Approximate values: calculated results with some random noise added.

Checked the approximate r2SCAN lowest obtained energy ΔE_min at 3.96 Å defect spacing and charge +1, measured from the closest-pair configuration for the (N_O–V_O) defect complex in α-Al2O3 and got about 0.5 eV.
Note that the approximate HSE06 E_bind (isolated defects minus complex) for neutral defects for the (P_Si–Y_Hf) defect complex in hafnon (HfSiO4) is 7.07 eV.
Our approximate HSE06 estimate of the (+1/0) charge transition level below the CBM for Al on Si's site next to B on Si's site in α-quartz SiO2 (P3221) (remark: the host may rearrange around Al_Si–B_Si(+1); the host may rearrange around Al_Si–B_Si(0)) is about 7.64 eV.
Using approximate r²SCAN (VASP, unrelaxed, k points: 2), we find that the change in electron Schottky barrier height for B_Ge in the film at the a-Ti0.50Ge0.50/Ge interface (sample 3, site 5, neighbors: 5 Ti, 3 Ge) is 0.04 eV.
